Within ML-r2SCAN+rVV10 shifted to the HSE06 gap, Na3Ce4AgPb4Br24 (space group R-3) is found to have a birefringence at 589 nm of 0.0181.